Calculated results with some random noise added

[approximate r2SCAN] LaAlO3 (R-3c), P migration by the interstitial mechanism, rhombohedral, charge -1 (remark: r2SCAN's barrier changed by -0.32 eV from the smaller supercell to the larger, so it may not be converged in the cell's size): hopping barrier for long-range diffusion (in all three dimensions) = 0.87 eV
[approximate HSE06] C (Fd-3m), N_C-S_C pair: fixed-charge binding energy (q = +2) = 0.54 eV
[approximate HSE06] corundum (Al2O3), complex of substitutional C on the O sublattice and a Ge_Al substitution (remark: C_O–Ge_Al(+4) may not be converged; C_O–Ge_Al(+3) has rearranged away from the named sites; the host may rearrange around C_O–Ge_Al(+4)): depth of the +4/+3 level below the CBM = 7.21 eV
[approximate HSE06] monoclinic Ga2O3, Ca on Ga's site next to Li on Ga's site: association energy for Ca_Ga(-1) + Li_Ga(-2) → Ca_Ga–Li_Ga(-3) = -0.98 eV
[approximate HSE06] fluorite CaF2, nearest-neighbor pair of a F atom at an interstitial site and substitutional O on the F sublattice (remark: O_F–F_i(+1) has rearranged away from the named sites): position of the +1/0 level above the VBM = 1.78 eV
[approximate HSE06] hafnon, HfSiO4, P on Si's site next to a vacancy of Si (remark: P_Si–v_Si can rearrange into a lower defect; v_Si(0) can rearrange into a lower defect; v_Si can rearrange into a lower defect): neutral-state association energy = 5.24 eV
[approximate r2SCAN] 4H-SiC, diffusing Zr interstitials with charge 0, unpaired electrons: 2 (remark: If the spin changes on the way, to 0 unpaired electrons, the barrier in r2SCAN could be as low as 1.45 eV; If the spin changes on the way, to 0 unpaired electrons, the barrier in HSE06 could be as low as 1.50 eV): activation energy for migration (within the (0 0 1) plane) = 2.16 eV
[approximate HSE06] h-BN (P63/mmc), N in place of one B atom beside Be at a B site: ε(+1/0) − E_V = 1.88 eV
[approximate HSE06] polar orthorhombic HfO2, Mg on Hf's site next to Si on Hf's site: binding energy of the pair in charge state -3 = 0.19 eV
[approximate HSE06] baddeleyite (ZrO2), C_O-N_O pair (remark: a level of C_O–N_O may be missing): binding energy (positive if they attract) (between neutral defects) = 2.92 eV
[approximate HSE06] bixbyite Y2O3, nearest-neighbour configuration of Hf occupying one Y site and Ca on the Y sublattice (remark: the host may rearrange around Ca_Y(+1)): Fermi-level-dependent binding energy at the host's own trapped hole's level = -0.23 eV
[approximate HSE06] silicon, Ga substituting for Si as a nearest neighbour of an interstitial Mn atom: reaction energy gain for Ga_Si(-1) + Mn_i(+2) → Ga_Si–Mn_i(+1) = 1.34 eV
[approximate HSE06] bixbyite In2O3, F at a site normally held by O with a single H interstitial as its nearest neighbour: equilibrium binding energy at mid-gap = -0.76 eV
[approximate HSE06] HfZrO4 (Pc), O atom at an interstitial site, an ordered alloy: ε(0/-2) − E_V = 2.37 eV
[approximate r2SCAN] GeO2, Cl_O bound to a nearest-neighbour O vacancy [+1], rutile: migration enthalpy (in all three dimensions) = 4.49 eV
[approximate HSE06] α-quartz SiO2, Hf_Si substitutional defect immediately neighbouring S substituting for O: neutral complex dissociation energy = -0.06 eV
[approximate HSE06] wurtzite AlN, silicon on the aluminum site paired with titanium replacing an aluminum atom: position of the 0/-1 level above the VBM = 5.54 eV
[approximate HSE06] zinc-blende InP, Mg on In's site next to P on In's site: energy released by the reaction Mg_In(-1) + P_In(+2) → Mg_In–P_In(+1) = 0.83 eV
[approximate HSE06] GaP, Ag atom at an interstitial site [+1], zinc-blende: migration barrier (in all three dimensions) = 0.22 eV
[approximate HSE06] wurtzite GaN, C-on-Ga substitution paired with B occupying one Ga site at nearest-neighbour distance: binding energy of the complex formed via B_Ga(0) + C_Ga(+1) → B_Ga–C_Ga(+1) = 0.91 eV
[approximate HSE06] crystalline InGaZnO4, with Ga and Zn ordered in rows, N-on-O substitution adjacent to the H interstitial (remark: N_O–H_i(+5) may not be converged; N_O(+5) may not be converged): binding energy (positive if they attract) (Fermi level at the valence band's top) = -1.29 eV
[approximate r2SCAN] La2O3, Pd interstitial with charge 0, hexagonal: migration barrier (within the (0 0 1) plane) = 0.1 eV
[approximate HSE06] α-SnO (P4/nmm), nearest-neighbour configuration of the F_O substitutional defect and interstitial H: equilibrium binding energy at the conduction band's bottom = 0.3 eV
[approximate r2SCAN] CdTe, Cl on Te moving with a neighbouring V_Te carrying total charge +3, zinc-blende (remark: The guest and the vacancy have formal charges of one sign, so they may repel, and be kept together only by the definition; The lowest form's or the saddle's largest moves, in the smaller cell and then in HSE06, add up to over 0.8 Å, so HSE06's value is less sure): kinetic barrier to long-range diffusion (in all three dimensions) = 1.15 eV